formula  space group  theory  electron effective mass [m_e]
Sr2Hf2O3F9  No. 5  ML-r²SCAN+U  24.1
Cs2PaCl5F  No. 8  ML-r²SCAN+U  16.5
Rb3TlY2O6  C2/m  ML-r²SCAN  0.54
CePa3O9  No. 12  ML-r²SCAN+U  7.8
Cs2Y2ZrSe6  No. 35  ML-r²SCAN+rVV10  0.75
Na3Bi2YS6  No. 12  ML-r²SCAN  0.58
MgHgV2O7  P-1  ML-r²SCAN  4.0
MgAl2SO6  No. 82  ML-r²SCAN+rVV10  1.28
CdC2O4·3H2O  No. 2  ML-r²SCAN+rVV10  8.7
Cs2RaSnTe4  No. 121  ML-r²SCAN+rVV10  0.48
GaRhI6  No. 5  ML-r²SCAN+rVV10  1.45
KH5  Cm  ML-r²SCAN+rVV10  0.93
RbAl(IO3)4  C2  ML-r²SCAN  1.77
PbCo3V2O8Cl2  No. 72  ML-r²SCAN  8.0
SrSbIrO6  No. 149  ML-r²SCAN  10.9
CaLaGaO4  I4mm  ML-r²SCAN  0.61